Approximate values from a learned model for known or invented materials (not calculations):

[ML-HSE06] CrGa₂HfN₄ (P4̄2m): estimated energy gap = 0.00 eV
[ML-r2SCAN] amorphous ZrO₂ covered by Ag₃Si (remark: a learned potential made the glass; this method failed a lab check): effective gate work function φm,eff = 4.07 eV
[ML-r2SCAN] Y₃Pd₂ (R3̄), (101̄1) face: work function = 3.24 eV
[ML-r2SCAN] ScY(PO4)2 (C2/m), (11-2) surface: ionisation energy = 7.40 eV
[ML-r2SCAN] Sr₃ZnGe₈ (R32), (0001) face: work function = 3.92 eV
[ML-r2SCAN] Ca₂Rh₅Zn₄ (Fmmm): ħω_p = 3.23 eV
[ML-r2SCAN+rVV10] Cs7O3 (P2/m), (001) surface: work function = 1.90 eV
[ML-r2SCAN with HSE06 band edges] MgO (I4/m), Mg antisite on the O site (MgO) (remark: further charges may be stable): (+1/0) level relative to the valence band maximum = 4.25 eV
[ML-HSE06] Na₃Ag₃W₂O₆F₆ (R3̄), Ni at the W position (NiW) (remark: further charges may be stable): (+1/0) level relative to the valence band maximum = 0.55 eV
[ML-r2SCAN] HfPoSe4 (P2/m), (10-1) surface: ionisation energy = 5.65 eV
[ML-HSE06 + SOC] In₀.₇₅Ga₀.₂₅As₀.₇₅P₀.₂₅/GaP heterostructure, strained to GaAs (001) (remark: this method failed a lab check): VBM of In₀.₇₅Ga₀.₂₅As₀.₇₅P₀.₂₅ relative to GaP = 0.42 eV
[ML-r2SCAN] Zr₃TiZn₃P₉Au₈ (P3m1), (112̄0) face: surface formation energy = 0.85 J m⁻²